Values estimated by a neural network for real and hypothetical materials (not first-principles results)

crystal, space group, theory, ρ0λ along the best axis [×10⁻¹⁶ Ω m²]
YSb2, Cmcm, ML-r²SCAN, 14
YSc8Mn4Ni7, P4/mbm, ML-r²SCAN, 18